Surrogate-model predictions

## NdHg(100) [Pm-3m] on indium monotelluride (100) [Fm-3m]
ML-r2SCAN+rVV10 results
work per unit area to separate the interface into two free surfaces: 1.7 J m⁻²

## copper(110) [Fm-3m] on dicobalt boride (110) [I4/mcm]
ML-r2SCAN+rVV10 results
work per unit area to separate the interface into two free surfaces: 4.1 J m⁻²

## titanium(10-10) [P6₃/mmc] on dicobalt silicide (100) [Pnma]
ML-r2SCAN+rVV10 results
work per unit area to separate the interface into two free surfaces: 6.1 J m⁻²

## Pm-3m VRh3(100) on Pnnm RuP2(101)
ML-r2SCAN+rVV10 results
remark: this method failed a lab check: work of separation
work per unit area to separate the interface into two free surfaces: 4.3 J m⁻²